crystal; symmetry; theory; predicted minimum direct band gap [eV]
Ba9S7Se2; F-43m, No. 216; ML-HSE06; 3.2
Li4CaP2; R-3m; ML-r²SCAN+rVV10; 2.4
Zn3Zr2O7; Cmc2_1, No. 36; ML-GW (G₀W₀@r²SCAN); 5.3
RaCu6O4; Pnna; ML-r²SCAN+U; 1.5
Be2SnSe4; I-4; ML-HSE06; 1.9
Fe2SiO6; P2_1, No. 4; ML-r²SCAN+U; 0.9
EuMnTeO6; P-31c, No. 163; ML-HSE06; 1.9
KBe2PH2; Cmcm, No. 63; ML-r²SCAN; 3.0
LaF2Br2; P2/m, No. 10; ML-r²SCAN+rVV10; 1.5
CsRbAlSb2; Pnma, No. 62; ML-r²SCAN+rVV10; 1.4
BeTiSe2; P2_1/c, No. 14; ML-r²SCAN+rVV10; 0.5
Cu4Ti9O20; I41/a; ML-r²SCAN+U; 1.4